{"compound": "scandium orthoniobate", "space_group": "Pnc2, No. 30", "system": "titanium incorporated on the niobium sublattice, in the growth environment that most promotes this defect", "method": "ML-r2SCAN with HSE06 band edges", "remark": "further charges may be stable", "formation energy at the VBM for charge state +1 [eV]": 0.31}
{"compound": "GeAsSe", "space_group": "C2/m, No. 12", "system": "chlorine incorporated on the selenium sublattice, in the growth environment that most promotes this defect", "method": "ML-r2SCAN+rVV10 with HSE06 band edges", "remark": "further charges may be stable", "formation energy at the VBM for charge state +1 [eV]": 0.51}